Surrogate-model predictions

{"formula": "β-Ga2O3", "case": "Mo atom occupying a Ga site next to Zn on the Ga site", "xc": "ML-HSE06", "remark": "shallow levels aren't counted", "E(+2/+1) − E_VBM [eV]": 1.75}
{"formula": "hexagonal La2O3", "case": "vacancy-assisted Re on La sites (with V_La) with charge -3", "xc": "ML-predicted r2SCAN", "migration barrier [eV]": 2.05}
{"formula": "alpha-GaN", "case": "nearest-neighbour configuration of F at a site normally held by N and Y at a site normally held by Ga", "xc": "ML-HSE06", "binding energy (positive if they attract) (Fermi level at the valence band's top) [eV]": 0.51}
{"formula": "HfO2", "sg": "Pca21", "case": "O-site Se with an adjacent O vacancy, q = 0, polar orthorhombic", "xc": "ML-estimated HSE06", "migration enthalpy [eV]": 3.09}
{"formula": "ZrO2", "case": "Co interstitial, q = 0, tetragonal", "xc": "surrogate r2SCAN", "migration enthalpy [eV]": 1.38}
{"formula": "diamond cubic Si", "sg": "Fd-3m", "case": "nearest-neighbor pair of a sulfur atom occupying a silicon site and bromine at a silicon site", "xc": "estimated HSE06", "binding energy (positive if they attract) (Br_Si(+1) + S_Si(0) → Br_Si–S_Si(+1)) [eV]": 2.38}
{"formula": "theta-Al2O3", "sg": "C2/m", "case": "single Mn atom replacing Al and one N atom in an interstitial position side by side", "xc": "ML-HSE06", "binding energy (positive if they attract) (Fermi level at mid-gap) [eV]": 0.9}
{"formula": "zinc-blende InP", "case": "first-neighbour pair formed by Ca occupying one In site and a single Cu atom replacing In", "xc": "ML-estimated HSE06", "Fermi-level-dependent binding energy at the valence band's top [eV]": 0.35}